| Compound | Space group | Method | Result |
|---|---|---|---|
| orthorhombic Y2Rh4Zn3 | Pbca, No. 61 | ML-r2SCAN | plasma energy 2.86 eV |
| Sr3Be3Ga8Fe3 | Fmmm | ML-r2SCAN | plasma energy 2.45 eV |
| cubic IrGeBi | F-43m, No. 216 | ML-r2SCAN | plasma energy 5.55 eV |
| tetragonal Cu3Sb2 | I4/mmm, No. 139 | ML-r2SCAN+rVV10 | plasma energy 7.20 eV |
| monoclinic La3BaCu2 | C2/m, No. 12 | ML-r2SCAN | plasma energy 2.20 eV |
| orthorhombic BaSrIn4 | Immm, No. 71 | ML-r2SCAN | plasma energy 2.74 eV |
| monoclinic Ba2Cr2GaIr2Rh4 | C2/c, No. 15 | ML-r2SCAN | plasma energy 2.24 eV |
| tetragonal Sc2RuIn2 | I4/mmm, No. 139 | ML-r2SCAN | plasma energy 4.15 eV |
| tetragonal FeIrAl2 | P4/mmm, No. 123 | ML-r2SCAN | plasma energy 3.64 eV |
| tetragonal NaCuNb2O6 | P4/mmm, No. 123 | ML-r2SCAN, from the Fermi surface | average plasma frequency 1.91 eV |
| orthorhombic Mg3Cu16PdRh4 | C222_1, No. 20 | ML-r2SCAN | plasma energy 3.92 eV |
| tetragonal Ba2RuPtGe | P4/nmm, No. 129 | ML-r2SCAN+rVV10 | plasma energy 1.92 eV |
| monoclinic Lu3Mn3CuSi3Rh6 | Pm, No. 6 | ML-r2SCAN | plasma energy 2.35 eV |
| cubic Rb3Ga13As10 | Pm-3, No. 200 | ML-r2SCAN | plasma energy 0.91 eV |
| trigonal Y4ZrN4F2 | P-3m1, No. 164 | ML-r2SCAN+rVV10 | plasma energy 3.56 eV |
| tetragonal YZrSb | P4/nmm, No. 129 | ML-r2SCAN+rVV10 | plasma energy 3.31 eV |
| Cd4Ni3P2Pd3 | P2/m | ML-r2SCAN | plasma energy 4.03 eV |
| hexagonal La2InAl2 | P-6m2, No. 187 | ML-r2SCAN | plasma energy 2.72 eV |
| tetragonal V4Rh5Ga4 | I4/m, No. 87 | ML-r2SCAN | plasma energy 2.06 eV |
| WNi4Pt5 | P4/mmm | ML-r2SCAN | plasma energy 5.06 eV |
| Pr5Er3Sc3Ni22 | Cm | ML-r2SCAN | plasma energy 2.08 eV |
| cubic Sc3GaB | Pm-3m, No. 221 | ML-r2SCAN | plasma energy 2.99 eV |
| cubic YScPdAg | F-43m, No. 216 | ML-r2SCAN | plasma energy 5.40 eV |
| orthorhombic Zn10Pd6PtRhAu6 | Cmmm, No. 65 | ML-r2SCAN | plasma energy 5.66 eV |